Q: What does ML-DFT-r2SCAN give for ZrIn2NiSn3Pt13 in P-3m1?
A: The interband ε2 (0.75 eV) is 48.6.

Task: estimate the ML-DFT-r2SCAN result for orthorhombic ordered InSb0.5P0.5 in No. 38.
Answer: interband ε2 (0.75 eV) 1.42

Task: estimate the ML-DFT-r2SCAN result for Mg4Zn5Ru5Rh6 in P6/mmm.
Answer: interband ε2 (0.75 eV) 59

Q: What does ML-r²SCAN+rVV10 give for trigonal Bi3Sb8S4F6 in No. 164?
A: The interband ε2 (0.75 eV) is 3.47.

Q: What does ML-DFT-r2SCAN give for orthorhombic ZnAlSc in No. 63?
A: The interband ε2 (0.75 eV) is 37.1.

Q: What does ML-DFT-r2SCAN give for Mg2Pt2Ge3 in Cmcm?
A: The interband ε2 (0.75 eV) is 31.4.

Q: What does ML-DFT-r2SCAN give for PtIn4Al in I41/amd?
A: The interband ε2 (0.75 eV) is 40.9.

Task: estimate the ML-DFT-r2SCAN result for HfRh2 in Cmcm.
Answer: interband ε2 (0.75 eV) 46.0

Q: What does ML-DFT-r2SCAN give for monoclinic CoIr3Zr4 in No. 6?
A: The interband ε2 (0.75 eV) is 44.5.

Task: estimate the ML-DFT-r2SCAN result for tetragonal MoSn3Ga9ScY2 in No. 115.
Answer: interband ε2 (0.75 eV) 57

Q: What does ML-r²SCAN+rVV10 give for tetragonal InNb8Na in No. 99?
A: The interband ε2 (0.75 eV) is 60.

Q: What does ML-DFT-r2SCAN give for monoclinic Zn6AgGa2 in No. 12?
A: The interband ε2 (0.75 eV) is 73.

Q: What does ML-DFT-r2SCAN give for rhombohedral Pt3RhSr2 in No. 166?
A: The interband ε2 (0.75 eV) is 45.7.

Task: estimate the ML-DFT-r2SCAN result for orthorhombic Au6AgSi2 in No. 38.
Answer: interband ε2 (0.75 eV) 56

Q: What does ML-DFT-r2SCAN give for orthorhombic Cu2Re2Y3Si4 in No. 71?
A: The interband ε2 (0.75 eV) is 27.7.

Task: estimate the ML-DFT-r2SCAN result for cubic ScCa6Se8 in No. 225.
Answer: interband ε2 (0.75 eV) 3.99

Q: What does ML-DFT-r2SCAN give for Zr4NiGa in I422?
A: The interband ε2 (0.75 eV) is 79.

Q: What does ML-DFT-r2SCAN give for orthorhombic Cu3Al3NbTa2La3 in No. 47?
A: The interband ε2 (0.75 eV) is 46.9.

Task: estimate the ML-DFT-r2SCAN result for tetragonal NiAuGe2 in No. 123.
Answer: interband ε2 (0.75 eV) 51.2

Q: What does ML-DFT-r2SCAN give for tetragonal Sn4La5 in No. 115?
A: The interband ε2 (0.75 eV) is 26.5.

Q: What does ML-DFT-r2SCAN give for tetragonal Ga3Rh4MgLa2 in No. 115?
A: The interband ε2 (0.75 eV) is 45.4.

Task: estimate the ML-DFT-r2SCAN result for monoclinic In3Ir2Ca2 in No. 12.
Answer: interband ε2 (0.75 eV) 42.2

Q: What does ML-DFT-r2SCAN give for monoclinic Cu8V15Ba7Ge21C8 in No. 6?
A: The interband ε2 (0.75 eV) is 27.1.

Q: What does ML-DFT-r2SCAN give for orthorhombic Ir4Al2MgY6La8 in No. 35?
A: The interband ε2 (0.75 eV) is 53.

Q: What does ML-DFT-r2SCAN give for rhombohedral Co3CrZr2 in No. 166?
A: The interband ε2 (0.75 eV) is 54.

Q: What does ML-DFT-r2SCAN give for orthorhombic ZnLa3Mg2Zr2 in No. 25?
A: The interband ε2 (0.75 eV) is 59.

Q: What does ML-DFT-r2SCAN give for monoclinic RuPd3Zn13La3 in No. 12?
A: The interband ε2 (0.75 eV) is 62.

Q: What does ML-DFT-r2SCAN give for monoclinic Zn2FeNd8 in No. 12?
A: The interband ε2 (0.75 eV) is 59.

Q: What does ML-DFT-r2SCAN give for orthorhombic Pb2Cu7Ti6LuO8 in No. 22?
A: The interband ε2 (0.75 eV) is 24.3.

Task: estimate the ML-DFT-r2SCAN result for Ba2Pt3AuAl4 in P-4m2.
Answer: interband ε2 (0.75 eV) 51

Q: What does ML-DFT-r2SCAN give for tetragonal Pd4Ru3Sc in No. 123?
A: The interband ε2 (0.75 eV) is 82.

Task: estimate the ML-DFT-r2SCAN result for orthorhombic Hf2BP in No. 63.
Answer: interband ε2 (0.75 eV) 25.2